The reference value for the ML-estimated lattice constant c of CdNa₂Ge (P6₃/mmc) is 8.84 Å. The reference value for the ML-estimated fundamental gap of Cs2NaRhBr6 is 2.1 eV. The reference value for the ML-estimated static relative permittivity of Ca(PF6)2 is 1.77. The reference value for the ML-estimated formation enthalpy of Mo₃K₂Cs₆CO₁₅ is -2.17 eV/at..